{"compound": "ScAl7Ta16O48", "space_group": "Fmmm, no. 69", "method": "ML-r2SCAN", "B0 [GPa]": 253}
{"compound": "Sr2SnS4", "space_group": "Ama2, no. 40", "method": "ML-r²SCAN+rVV10", "B0 [GPa]": 38}
{"compound": "MgMnO3", "space_group": "C2, no. 5", "method": "ML-r2SCAN", "B0 [GPa]": 155}
{"compound": "MgPtZn", "space_group": "P-62m", "method": "ML-r2SCAN", "B0 [GPa]": 116}
{"compound": "CaRu4Nb5", "space_group": "P4/mmm", "method": "ML-r2SCAN", "B0 [GPa]": 146}
{"compound": "Pr10AlGa7Ge6", "space_group": "R3m, no. 160", "method": "ML-r2SCAN", "B0 [GPa]": 71}
{"compound": "Mn2Ni5Sn", "space_group": "Pbam", "method": "ML-r2SCAN", "B0 [GPa]": 170}
{"compound": "YRu2GeP", "space_group": "I4mm, no. 107", "method": "ML-r2SCAN", "B0 [GPa]": 161}